## F6PtSr in R-3
ML-r2SCAN results
remark: without LO-TO splitting
highest phonon wavenumber at q = 0 (without LO–TO splitting): 615 1/cm

## titania in P3121, (11-22) surface, from the bulk band edges
ML-r2SCAN results
ionization potential (IP): 8.46 eV

## RhGeTe3 in R-3, interstitial H
ML-DD-RSH-CAM results
remark: further charges may be stable
E(-1/0) - E_VBM: 0.35 eV

## Y6GaTe3Se2 in C2/m
ML-r2SCAN+rVV10 results
ΔHf: -1.67 eV per atom

## Hf3Ti/a-HfSiO4 gate stack
ML-r2SCAN results
remark: a learned potential made the glass; this method failed a lab check
eWF: 3.92 eV

## GaP(110) on CsF(100)
ML-r2SCAN+rVV10 with HSE06 band edges results
valence band discontinuity ΔEv (positive if higher in GaP): 1.83 eV

## silicon(IV) selenide in I-42d, Al replacing Si (AlSi)
ML-DD-RSH-CAM results
remark: further charges may be stable
E(-1/0) - E_VBM: 0.66 eV

## Ba0.5Ca0.5TiO3–LaInO3 heterointerface, strained to Ca0.5Pb0.5SnO3 (001)
an ML model of a dielectric-dependent hybrid with spin–orbit coupling results
remark: this method failed a lab check
conduction band discontinuity ΔEc (positive if higher in LaInO3): 1.56 eV

## CuHf4Pd in Cmmm
ML-r2SCAN results
ωp: 3.69 eV

## Ga2Mg2O5 in P2/m
ML-r2SCANh results
predicted energy gap: 4.26 eV

## SrCdSe2O8 in P21
ML-r2SCAN results
remark: without LO-TO splitting
highest phonon wavenumber at q = 0 (without LO–TO splitting): 913 1/cm

## HRbSe in P21/m, (013) surface, from the bulk band edges
ML-HSE06 results
ionization potential (IP): 4.92 eV

## a-Mg0.64B0.36O1.18
ML-r2SCAN results
remark: a learned potential made the glass
dielectric constant κ (static): 7.9

## Y3Bi/a-ZrO2 gate stack
ML-r2SCAN results
remark: a learned potential made the glass; this method failed a lab check
eWF: 3.54 eV

## Hf2ScGa2CoO10 in Pc, (110) surface, from the bulk band edges
ML-r2SCAN results
ionization potential (IP): 6.68 eV

## amorphous As15Ge6Te79
an ML model of a learned potential results
density ρ: 5.57 g/cm^3